Crystal & Space group & Case & Theory & Remark & Transition level above valence band (+1/0) [eV] \\
\hline
trigonal GdNiO10SbSr5 & P3, no. 143 & H_i defect & ML-r2SCAN with HSE06 band edges & further charges may be stable & 3.30 \\
rhombohedral GaO12Sc7 & R-3, no. 148 & Sc_i defect & ML-HSE & further charges may be stable & 5.46 \\
CaGeN2 & I-42d & interstitial H & ML-r2SCAN with HSE06 band edges & further charges may be stable & 3.00 \\
monoclinic MgSiO3 (magnesium metasilicate) & C2/c, no. 15 & F_O defect & ML-r2SCAN with HSE06 band edges & further charges may be stable & 5.48 \\
rhombohedral S2SmTl & R-3m, no. 166 & Cl_S defect & ML-DD-RSH-CAM & further charges may be stable; 4f levels left out & 2.32 \\
RbDyO2 & R-3m & S on O's site & ML-HSE & further charges may be stable; 4f levels left out & 0.89 \\
MgZn3O4 & Cm & N on O's site & ML-HSE & further charges may be stable & 0.47 \\
monoclinic La2N4SSi2 & P21, no. 4 & La_N defect & ML-HSE & further charges may be stable & 2.53 \\
tetragonal AlTaO4 (aluminum tantalate) & I41md, no. 109 & Cu_i defect & ML-r2SCAN with HSE06 band edges & further charges may be stable & 3.77 \\
CdBeTe2 & I-42d & interstitial Cd & ML-HSE & further charges may be stable & 1.57 \\
SrCa(CO3)2 & P321 & interstitial O & ML-r2SCAN with HSE06 band edges & further charges may be stable & 0.60 \\
B & Pnnm & interstitial La & ML-HSE & further charges may be stable & 1.97 \\
monoclinic C5H6N6 & P2/c, no. 13 & N_i defect & ML-r2SCAN with HSE06 band edges & further charges may be stable & 1.42 \\
rhombohedral Ag3BO3 (silver orthoborate) & R-3c, no. 167 & Ba_Ag defect & ML-HSE & further charges may be stable & 2.10 \\
Zn5Te3Se2 & I-4m2 & Se vacancy & ML-HSE & further charges may be stable & 0.92 \\
rhombohedral CsErS2 & R-3m, no. 166 & Ca_Cs defect & ML-r2SCAN+rVV10 with HSE06 band edges & further charges may be stable; 4f levels left out & 2.96 \\